Neural-network predictions for materials that may not exist (not calculations):

an ML model of a dielectric-dependent hybrid with spin–orbit coupling run on NaTaO3/BaSnO3 (substrate: KTaO3(001)) (remark: this method failed a lab check) finished: hole barrier from the first layer into the second = 0.36 eV
ML-r²SCAN+rVV10 run on Na4Zn3S5 in Pnma, No. 62 finished: mean electron effective mass = 0.270 m_e